Neural-network predictions (not calculations):

La3Y13O24 (P1, #1) | ML-r2SCAN | ΔE_f -3.84 eV per atom
Tl2WO6 (P2/c, #13) | ML-r2SCAN+rVV10 | shear modulus μ 38.1 GPa
4H-SiC(000-1)–V3Si interface | ML-r2SCAN | specific interface energy γ_i 1.97 J m⁻²
LiCa2CuN2 (P42/mnm, #136) | ML-r2SCAN | hole effective mass 3.4 mₑ
CaMgCd2S4 (Pc) | ML-r2SCAN+rVV10 | ΔE_f -1.34 eV per atom
Na(110) on MgO(001) (rock salt structure) | ML-r2SCAN+rVV10 with HSE06 band edges | φ_Bn 2.47 eV
P-43n Ag3PO4(110) on I4/mmm Ba2ZnN2(001), fit 2 | ML-r2SCAN+rVV10 with HSE06 band edges | VBO (film − the substrate) -1.53 eV
Sc5Bi4Te (R-3m) | ML-r2SCAN | ΔE_f -0.94 eV per atom
Pb3S2F2 (I213, #199) | ML-r2SCAN | shear modulus μ 11.7 GPa
Sn7As5 (Cm) | ML-r2SCAN+rVV10, quasi-harmonic to first order | mean linear thermal expansion coefficient at 300 K from r2SCAN 11.0 ppm/K
amorphous LaSiScOxNy (La:Si:Sc = 57:37:6, O:N = 85:15) | an ML model of a learned potential | density 5.07 g/cm^3
Cu15Ge4 (I-43d, #220) | ML-r2SCAN | bulk elastic modulus 145 GPa
P2S3 (Pnma, #62) | ML-rev-vdW-DF2 | predicted bandgap 0.77 eV
MgW2B4 (Immm, #71) | ML-r2SCAN | ΔE_f -0.31 eV per atom
Y0.5Bi0.5Al0.25In0.75O3/AgTaO3 interface, coherently strained to (001)-oriented AgNbO3 | an ML model of a dielectric-dependent hybrid + spin-orbit coupling (remark: this method failed a lab check) | CBO (second layer − the first layer) -1.16 eV
RhMgSi (Fdd2), (113) surface | ML-r2SCAN | γ_surf 1.41 J m⁻²
Ir(001) on ZrO2-ended BaZrO3(001) (cubic perovskite structure) | ML-r2SCAN+rVV10 with HSE06 band edges | φ_Bn 2.20 eV
In0.1875Ga0.8125As0.5625P0.4375/Al0.1875Ga0.8125As0.875P0.125 interface, coherently strained to (001)-oriented InAs0.0625P0.9375 | ML-HSE06 + spin-orbit coupling (remark: this method failed a lab check) | CBO (second layer − the first layer) 0.12 eV
amorphous Ge31Si38Te31 | ML-r2SCAN with HSE06's shift (remark: a learned potential made the glass; this method failed a lab check) | predicted Tauc gap energy E_T 0.65 eV
RaTiTl2Se2O10(100) surface (P-1, #2) | an ML model of the study of adsorption in HSE06 (starting from r2SCAN's structures) | O adsorption energy (HSE06) 3.62 eV
Pt3Sn(111) bonded to CaTiO3(100) | ML-r2SCAN+rVV10 with HSE06 band edges | φ_Bn 0.54 eV
Mg5Te4Se(11-20) surface (P3m1, #156) | an ML model of the study of adsorption in HSE06+D4 (starting from r2SCAN+rVV10's structures) | oxygen adsorption energy E_ads at the HSE06-D4 level 0.87 eV
Hf6TiN8 (Fm-3m, #225), (Ti_N + N_Ti) defect complex, charge: 0 | ML-r2SCAN | defect formation energy E_form of a closely spaced antisite pair 9.08 eV
AcDyAlCoO6 (P63/mmc, #194), Vac_O defect | ML-HSE06 (remark: further charges may be stable; 4f levels left out) | (0/+) charge transition level above the VBM 2.98 eV